Surrogate-model predictions

According to ML-predicted r2SCAN+rVV10, orthorhombic TiSi(110) covered by TiSi2(010) [Cmcm] has a work of separation of 2.95 J m-2.
According to ML-predicted r2SCAN+rVV10, trigonal SnSe2(0001) covered by hexagonal K3P(10-10) has a work of separation of 0.65 J m-2.
At the ML-predicted r2SCAN+rVV10 level, I4/mcm Mo2B(001) on Pca21 CoAsS(100) (remark: this method failed a lab check: work of separation) shows a work of separation of 3.62 J m-2.
At the ML-predicted r2SCAN+rVV10 level, tetragonal CdGeAs2(110) covered by hexagonal Pt2Ge(10-10) (remark: this method failed a lab check: work of separation) shows a work of separation of 1.92 J m-2.
According to ML-predicted r2SCAN+rVV10, cubic ThN(111) covered by rutile RuO2(110) has a work of separation of 5.76 J m-2.
At the ML-predicted r2SCAN+rVV10 level, R3m NiS(02-21) on P-43m Cu3TaS4(110) (remark: this method failed a lab check: work of separation) shows a work of separation of 0.7 J m-2.
At the ML-predicted r2SCAN+rVV10 level, tetragonal Ca4As2O(101) covered by tetragonal BaTe3(100) shows a work of separation of 1.06 J m-2.
According to ML-predicted r2SCAN+rVV10, the interface between Pd(001) and YF3(001) (β-YF3 structure) (remark: this method failed a lab check: a work of adhesion's change between two substrates) has a work of separation of 0.76 J m-2.
At the ML-predicted r2SCAN+rVV10 level, trigonal Co2AlSi2(0001) covered by cubic LuPd(110) shows a work of separation of 3.25 J m-2.
According to ML-predicted r2SCAN+rVV10, cubic RbH(100) covered by orthorhombic PtSi(100) (remark: this method failed a lab check: work of separation) has a work of separation of 1.03 J m-2.
According to ML-predicted r2SCAN+rVV10, HfO2(010) [Pbca] covered by M'-GdTaO4(001) has a work of separation of 3.05 J m-2.
At the ML-predicted r2SCAN+rVV10 level, hexagonal SrPd5(10-10) covered by cubic PdCu3(111) shows a work of separation of 3.36 J m-2.
At the ML-predicted r2SCAN+rVV10 level, fcc Rh(111) covered by tetragonal MnIr(101) shows a work of separation of 5.17 J m-2.
At the ML-predicted r2SCAN+rVV10 level, Fd-3m Ti2C(110) on Fm-3m Ir(110) shows a work of separation of 5.75 J m-2.
At the ML-predicted r2SCAN+rVV10 level, P21/c Pb2O3(100) on F-43m ZnSe(110) shows a work of separation of 0.84 J m-2.
At the ML-predicted r2SCAN+rVV10 level, P6/mmm SrPd5(11-21) on Fd-3m HfMo2(111) shows a work of separation of 4.53 J m-2.